Machine-learning estimates, not calculations

{"formula": "monoclinic HfO2", "sg": "P21/c", "case": "zirconium–sodium complex (Zr_Hf–Na_i)", "xc": "surrogate HSE", "remark": "shallow levels aren't counted", "donor level (+/0) below E_c [eV]": 0.47}